A fitted model's guesses for possibly hypothetical materials (not calculations)

Calculations on orthorhombic MnIn2Ni18As2Rh in Fmm2, orthorhombic with ML-r2SCAN yield a reflectance (633 nm) of 63 %.